Values estimated by a neural network for known or invented materials.

ML-DFT-r2SCAN run on NiMo2O7 in P21/c, No. 14, Ni_Mo + Mo_Ni antisite pair, charge: 0 finished: formation energy of a close antisite pair = 3.79 eV
ML-DFT-r2SCAN run on LiCoGa2 in P4/mmm, Co and Li on each other's sites, charge: 0 finished: formation energy of a close antisite pair = 0.96 eV
ML-DFT-r2SCAN run on Ca7In2O10 in P-1, No. 2, In_O + O_In antisite pair, charge: 0 finished: formation energy of a close antisite pair = 9.00 eV
ML-DFT-r2SCAN run on VPt in Pm-3m, Pt and V on each other's sites, charge: 0 finished: formation energy of a close antisite pair = 1.54 eV
ML-DFT-r2SCAN run on TbAgIn in P63/mmc, No. 194, Ag_In + In_Ag antisite pair, charge: 0 finished: formation energy of a close antisite pair = 0.36 eV
ML-DFT-r2SCAN run on A15 Nb3Au, Nb_Au + Au_Nb antisite pair, charge: 0 finished: formation energy of a close antisite pair = 0.46 eV
ML-DFT-r2SCAN run on Ti2GeO6 in Pbcn, No. 60, Ti_Ge + Ge_Ti antisite pair, charge: 0 finished: formation energy of a close antisite pair = -0.12 eV
ML-DFT-r2SCAN run on Mg2ZnSi2O7 in P-421m, No. 113, Si_Zn + Zn_Si antisite pair, charge: 0 finished: formation energy of a close antisite pair = 2.24 eV